Read every value below as a machine-learned estimate of what the stated method would give, not as a calculation or measurement. Some random noise has been added.

[ML-predicted hybrid DFT (HSE06)] The pairing energy (neutral defects, energy cost of separating the pair) for a complex of Sb substituting for O and N substituting for O (SbO–NO) in cuprite (Cu2O) is -0.1 eV.
ML-predicted hybrid DFT (HSE06) predicts the association energy (energy released on pairing, with all species neutral) for monolayer tungsten disulfide containing the iron adatom and an added niobium atom on top of the layer as nearest neighbours to be 3.45 eV.
The ML-predicted hybrid DFT (HSE06) number for the binding energy (energy released on pairing) for neutral pair from neutral constituents of Te replacing O adjacent to Mn in an interstitial position (Te_O–Mn_i) in hexagonal La2O3 (P-3m1) is 0.1 eV.
For reference, the ML-predicted hybrid DFT (HSE06) complex binding energy for neutral pair from neutral constituents (positive means attraction) for the Pd–Cl complex (Pd_Ge–Cl_i) in tetragonal GeO2 is about 0.8 eV.
The E_bind (neutral pair from neutral constituents, isolated defects minus complex) that ML-predicted hybrid DFT (HSE06) assigns to the Br_O-H_O complex in tetragonal SnO is about 0.5 eV.
For reference, the ML-predicted hybrid DFT (HSE06) binding energy Eb for neutral defects (energy cost of separating the pair) for Y on In's site next to interstitial vanadium in zinc-blende InP (F-43m) is 0.9 eV.
For the 1NN complex of the Si_Mo substitutional defect with an adsorbed chromium atom in monolayer molybdenum ditelluride, we find the ML-predicted hybrid DFT (HSE06) association energy (energy released on pairing, with all species neutral) to be 2.4 eV.
Going by ML-predicted hybrid DFT (HSE06), the association energy for neutral pair from neutral constituents (positive means attraction) for Co on Zn's site next to interstitial Mo in zinc-blende ZnS (F-43m) should be 2.8 eV.
In the ML-predicted hybrid DFT (HSE06) description of the Sb–Zr complex (Sb_Te–Zr_i) in zinc-blende CdTe, the E_bind (neutral defects, positive if bound) is 2.2 eV.
The ML-predicted hybrid DFT (HSE06) functional places the E_bind for neutral defects (positive if bound) for the Ti(C)–Liᵢ center in cubic diamond (C) at 1.4 eV.
The ML-predicted hybrid DFT (HSE06) functional places the binding energy (positive if bound) for neutral pair from neutral constituents for a S dopant on an O site paired with a H interstitial defect in anatase (titanium(IV) oxide) at about 0.3 eV.
For Na replacing Ge complexed with the B interstitial (Na_{Ge}–B_{i}) in tetragonal GeO2, ML-predicted hybrid DFT (HSE06) gives the binding energy (positive if they attract) (between neutral defects) as 6.54 eV.
For a complex of a Sb-for-Sc substitution and interstitial Au in cubic Sc2O3, we find the ML-predicted hybrid DFT (HSE06) Eb (positive if bound) for neutral defects to be 3.8 eV.
Within the ML-predicted hybrid DFT (HSE06) approximation, the Eb (positive if bound) for neutral defects for interstitial O next to interstitial vanadium in α-quartz SiO2 (P3221) takes the value 5.84 eV.
The ML-predicted hybrid DFT (HSE06) number for the binding energy (positive if they attract) (between neutral defects) of a lithium–bromine defect pair (Li_Zr–Br_O) in HZO (Pc, compositionally ordered alloy) is 6.8 eV.
The ML-predicted hybrid DFT (HSE06) result for the association energy (energy cost of separating the pair) for neutral defects of P on N's site next to interstitial Cu in BN (F-43m) is 1.3 eV.
